Values estimated by a neural network for known or invented materials (not simulated directly).

ML-DFT (r2SCAN) predicts that a dilute Zn dopant in cubic Ir (#225) has a heat of solution from its element of -0.20 eV. ML-DD-RSH-CAM gives Se on Zn's site in ZnSe (F-43m) (remark: further charges may be stable) a transition level above valence band (+1/0) of 0.96 eV. ML-DFT (r2SCAN) gives BiGa on amorphous HfO2 (remark: a learned potential made the glass) a unrelaxed work of separation of 0.53 J/m². ML-r2SCAN+rVV10 predicts that CaNi2SiAs (I4mm) has an estimated band gap of 0.00 eV. ML-hybrid DFT (HSE06) predicts that the (100) face of cubic Ra3WO6 (#225) (from the bulk band edges) has an ionization potential of 4.60 eV. ML-r2SCAN+rVV10 predicts that GaZrZnOx glass (Ga:Zr:Zn = 74:18:8) (remark: a learned potential made the glass) has a Young's modulus of 116 GPa. ML-hybrid DFT (HSE06) gives the (101) face of orthorhombic LiBaCl3 (#62) (from the bulk band edges) an ionization potential of 8.18 eV. ML-r2SCAN with HSE06 band edges gives N on Be's site in ZnBeGe2N4 (Pmn21) (in the growth that favours it most) (remark: further charges may be stable) a formation energy with Fermi level in mid gap of 6.78 eV. ML-hybrid DFT (HSE06) predicts that rhombohedral Sm2PuIn2CoO9 (#146) has an electronic permittivity of 4.46. ML-hybrid DFT (HSE06) predicts that the (110) face of cubic Na4Si3B3O12Br (#218) (from the bulk band edges) has an ionization potential of 8.15 eV. ML-hybrid DFT (HSE06) predicts that ZnMgF6 (P-1) has an estimated band gap of 2.04 eV. ML-hybrid DFT (HSE06) predicts that Rb3TlCe3S8 (R-3m) has an estimated band gap of 0.72 eV. ML-r2SCAN+rVV10 gives cubic GaIrS (#198) a mean lattice thermal conductivity with one isotope of each element at 300 K by the Boltzmann equation in r2SCAN of 12.3 W/(m K). ML-r2SCAN+rVV10 predicts that the (111) face of tetragonal RbZnBr2 (#127) has a surface energy of 0.19 J/m². ML-r2SCAN and HSE06 predicts that orthorhombic CsFe2S3 (#63) has an electronic permittivity of 5.11. ML-r2SCAN+rVV10 on a learned potential's paths gives Ba_i diffusion in triclinic Ba24P6Pd5PtAu3 (#1) (path: the easiest) a migration barrier of 0.53 eV.